# Predictions of a model fitted to DFT for known or invented materials

Q: What does ML-r2SCAN+rVV10 give for gallium-sulfur glass (6 at.% Ga and 94 at.% S) (remark: a learned potential made the glass)?
A: The Young's modulus is 11.5 GPa.